Estimated by a model fitted to DFT

| Formula | Space group | Case | Theory | Result |
|---|---|---|---|---|
| polar orthorhombic HfO2 | Pca21, #29 | substitutional Ba impurity at the Hf site complexed with a substitutional Na impurity at the Hf site | ML-predicted HSE06 | binding energy of the complex (positive = bound) for (Ba_Hf-Na_Hf) (q = 0) from Ba_Hf (q = 0) + Na_Hf (q = 0) 1.64 eV |
| monoclinic Ga2O3 | - | substitutional Al impurity at the Ga site complexed with a substitutional Si impurity at the O site | ML-estimated HSE06 | binding energy of the complex (positive = bound) for (Al_Ga-Si_O) (q = +4) from Al_Ga (q = 0) + Si_O (q = +4) 0.1 eV |
| 4H-SiC | - | substitutional N impurity at the C site complexed with a K interstitial defect | surrogate HSE06 | binding energy of the complex (positive = bound) for p-type limit, E_F = E_v -0.48 eV |
| Al1 N1 | - | substitutional Ni impurity at the Al site complexed with a H interstitial defect | estimated HSE06 | binding energy of the complex (positive = bound) for neutral pair from neutral constituents 4.17 eV |